# Properties predicted by machine learning for possibly hypothetical materials (not calculations)

[ML-RPBE] Mg2Sc4CuIr (21-1) in C2: H adsorption energy (RPBE) = -0.84 eV
[ML-r2SCAN] Ho2Ag2Mg (201) in P4/mbm: CO adsorption energy using the regularized-restored SCAN (r²SCAN) functional = -2.04 eV
[ML-RPBE] Ag3Au (100) in Pm-3m: H adsorption energy (RPBE) = 0.25 eV
[ML-RPBE] Al8Si4Te3Se (10-11) in P31c: H adsorption energy (RPBE) = -0.22 eV